ML-r2SCAN meta-GGA gives tetragonal Ca5ScSn4 (P4/mmm) an elastic constant C11 of 67 GPa.

ML-r2SCAN meta-GGA gives tetragonal LiBi2 (I4/mcm) an elastic constant C11 of 56 GPa.

ML-r2SCAN meta-GGA predicts that rhombohedral Lu8CO4N3 (R-3m) has an elastic constant C11 of 355 GPa.

ML-r2SCAN meta-GGA gives CaYBe (Cmcm) an elastic constant C11 of 59 GPa.